Approximate values: calculated results with some random noise added.

If approximate r2SCAN+rVV10 with HSE06 band edges is used for Fddd RuGa2(001) on R-3m KPrTe2(0001) (remark: 4f levels left out), the resulting valence band step from the substrate to the film is 0.34 eV.
For the segregation energy normalised per defect for a Σ13(510) grain boundary in Cu, second form, with S for its tight atom, the approximate r2SCAN value is -1.84 eV.
For a system consisting of BN on MoTeS (remark: this method failed a lab check: barrier for holes), the approximate r2SCAN+rVV10 with HSE06 band edges valence band step from the top layer to the bottom layer is 0.52 eV.
Note on the molybdenum-aluminum pair (Mo_{In}–Al_{In}) in bixbyite In2O3: (3+/2+) level relative to the valence band maximum with approximate HSE06 is about 1.7 eV.
If approximate HSE06 is used for vacancy-mediated indium diffusion on the magnesium sublattice in MgO (1- charge state), the resulting highest solute-jump saddle-point energy E_sp is about 2.4 eV.
The valence band step from the top layer to the bottom layer for a GaS/SbI3 van der Waals heterostructure (remark: this method failed a lab check: barrier for holes), according to approximate r2SCAN+rVV10 with HSE06 band edges, is 0.47 eV.
The pairing energy (positive = bound) for neutral defects that approximate HSE06 assigns to the nitrogen-boron pair (N_{C}–B_{C}) in 4H-SiC is 3.20 eV.
Based on approximate r2SCAN, the three-dimensional diffusion barrier (upper limit) for interstitial manganese (Mn_{i}) diffusion in polar orthorhombic HfO2 (3+ charge state, unpaired electrons: 4) (remark: r2SCAN's barrier changed by +0.44 eV from the smaller supercell to the larger, so it may not be converged in the cell's size) is estimated at about 3.06 eV.
If you need the acceptor ionization energy (0/-) for the lithium-lithium pair (Li_{i}–Li_{Ga}) in monoclinic Ga2O3, approximate r2SCAN gives 0.62 eV.
Density functional theory with approximate HSE06 puts the (0/-) level's depth below the conduction band minimum for Mg on Si's site next to Sc on Si's site in 4H-SiC (P63mc) at about 2.2 eV.
The approximate HSE06 prediction for the metastable (0/-) level's depth below the conduction band minimum of a hydrogen interstitial defect (H_{i}) in CdTe is about 0.57 eV.
The approximate r2SCAN with HSE06 band edges Φ_Bp for the Lu3Si5/Si (111) contact (remark: this method failed its lab check) is about 0.67 eV.
